Output of a DFT surrogate for known or invented materials.

At the ML-r2SCAN meta-GGA level, HfSb$_2$Si$_2$Zr [P4mm] shows a C44 of 79.1 GPa.

According to ML-r2SCAN meta-GGA, Cr$_2$N$_3$W$_2$ [C2/m] has a C44 of 161.6 GPa.

At the ML-r2SCAN meta-GGA level, Ca2NiRhIn [Imm2] shows a C44 of 24.9 GPa.

At the ML-r2SCAN meta-GGA level, Cr$_6$NbV [I-4m2] shows a C44 of 70.5 GPa.

According to ML-r2SCAN+rVV10, Co2GeTe5 [C2/m] has a C44 of 26.8 GPa.

At the ML-r2SCAN meta-GGA level, AgAs$_2$PdSr$_2$ [P-6m2] shows a C44 of 29.9 GPa.

According to ML-r2SCAN meta-GGA, AgCInV [F-43m] has a C44 of 42.1 GPa.

At the ML-r2SCAN meta-GGA level, NSnTiY [Amm2] shows a C44 of 56.6 GPa.

According to ML-r2SCAN meta-GGA, Co$_3$Mg$_8$Rh$_4$Zr [P4/nmm] has a C44 of 63.0 GPa.

According to ML-r2SCAN meta-GGA, Ru3Al2Ge [P-3m1] has a C44 of 115.9 GPa.

According to ML-r2SCAN meta-GGA, Zr5GaP3 [P63/mcm] has a C44 of 87.8 GPa.

According to ML-r2SCAN meta-GGA, HfPdCu [I4mm] has a C44 of 69.9 GPa.